ML-r2SCAN meta-GGA gives ScMn₅Zn₆Rh₃ (P4/mmm) an incompressibility of 117 GPa.